crystal, space group, case, method, remark, result
Mn3Co4Si6Ge2Ru, P3m1, -, ML-r2SCAN meta-GGA, -, plasma frequency 3.28 eV
MgHgSi2P4, I-4, Tb_Mg, ML-r2SCAN with HSE06 band edges, further charges may be stable; 4f levels left out, transition level above valence band (+1/0) 2.03 eV
Te0.63As0.24Si0.09Se0.04 glass, -, -, ML-HSE06 hybrid DFT, a learned potential made the glass, estimated gap without tail states 1.44 eV
Bi4Te5Se, P2/m, -, ML-r2SCAN and r2SCAN+rVV10, -, static dielectric constant 92
potassium hexaboride, P6/mmm, (0001) surface, ML-r2SCAN meta-GGA, -, work function 2.19 eV
Mg5N4, P-1, -, ML-r2SCAN meta-GGA, -, estimated band gap 1.24 eV
amorphous Pd59B41 oxynitride with 5% N, -, -, ML-r2SCAN+rVV10, a learned potential made the glass, density 4.77 g/cm³
ZnF2(110)–CuAu(101) interface, -, -, ML-r2SCAN+rVV10 with HSE06 band edges, -, electron barrier 1.47 eV